ML estimates (not simulated directly).

When an In₀.₂₅Al₀.₁₂₅Ga₀.₆₂₅N/Ga₀.₁₈₇₅Al₀.₈₁₂₅N heterostructure, strained to GaN (0001) is calculated with ML-HSE06 with spin–orbit coupling (remark: this method failed a lab check), the barrier height for electrons going from In₀.₂₅Al₀.₁₂₅Ga₀.₆₂₅N to Al₀.₈₁₂₅Ga₀.₁₈₇₅N is 1.52 eV.